# A fitted model's guesses for real and hypothetical materials (not first-principles results)

At the ML-r2SCAN+rVV10 level, amorphous Sb11Ga8Se81 (remark: a learned potential made the glass) shows a density of 4.61 g/cm^3.
At the ML-r2SCAN+rVV10 level, amorphous 41.8Al2O3·32.6MgO·25.5SiO2 (remark: a learned potential made the glass) shows a density of 2.95 g/cm^3.
According to ML-r2SCAN+rVV10, amorphous Al48Si44B8 oxynitride with 51% N (remark: a learned potential made the glass) has a density of 2.92 g/cm^3.
At the ML-r2SCAN+rVV10 level, amorphous Sn28Ge23Sb42P7 (remark: a learned potential made the glass) shows a density of 5.97 g/cm^3.
According to ML-r2SCAN+rVV10, amorphous As14Te86 (remark: a learned potential made the glass) has a density of 5.64 g/cm^3.
According to ML-r2SCAN+rVV10, amorphous Si0.82La0.12Al0.06O0.332N1.052 (remark: a learned potential made the glass) has a density of 3.53 g/cm^3.
At the ML-r2SCAN+rVV10 level, amorphous 61.6GeO2·16.3Ga2O3·22.1ZnO (remark: a learned potential made the glass) shows a density of 4.65 g/cm^3.
At the ML-r2SCAN+rVV10 level, amorphous Nb76Si15Ti9 oxide (remark: a learned potential made the glass) shows a density of 3.86 g/cm^3.